Estimates for ideal, clean interfaces

1. rutile-type ruthenium dioxide (110) on a cubic LuNiSb(100) substrate: ML-r²SCAN+rVV10 (remark: this method failed a lab check: work of separation) W$_{sep}$ 2.9 J/m2